Estimated by a model fitted to DFT

| Formula | Theory | Remark | Work of separation [J/m²] |
|---|---|---|---|
| TiAl(110) grown on Sb2S3(101) | estimated r2SCAN+rVV10 | this method failed a lab check: work of separation | 1.9 |
| Cr(100) grown on NdTe(100) | estimated r2SCAN+rVV10 | - | 1.5 |
| Rh(111) bonded to TaB(111) | estimated r2SCAN+rVV10 | this method has passed no lab check, and failed one on pairs that react | 5.3 |
| Mo3Te4(10-11) grown on MgPdF6(01-12) | estimated r2SCAN+rVV10 | this method failed a lab check: work of separation | 0.8 |
| P63/mmc Pt2Si3(0001) on Fd-3m Ge(100) | estimated r2SCAN+rVV10 | this method failed a lab check: work of separation | 2.2 |
| Cr2AlC(0001) grown on ScAl3(100) | estimated r2SCAN+rVV10 | - | 4.4 |
| C2/m TaSb2(001) on Pna21 MgSiN2(010) | estimated r2SCAN+rVV10 | this method failed a lab check: work of separation | 2.2 |
| SrO(100) grown on Mg2V2O7(001) | estimated r2SCAN+rVV10 | - | 0.9 |
| Ca2Sn(001) grown on GdTaO4(001) | estimated r2SCAN+rVV10 | - | 1 |
| CuTe(001) grown on Al5C3N(0001) | estimated r2SCAN+rVV10 | this method failed a lab check: work of separation | 0.3 |
| Fd-3m PrPt2(110) on R-3m Cs2O(10-14) | estimated r2SCAN+rVV10 | this method failed a lab check: work of separation | 1.4 |
| PrMg(110) grown on Ba2PCl(10-14) | estimated r2SCAN+rVV10 | this method failed a lab check: work of separation | 0.8 |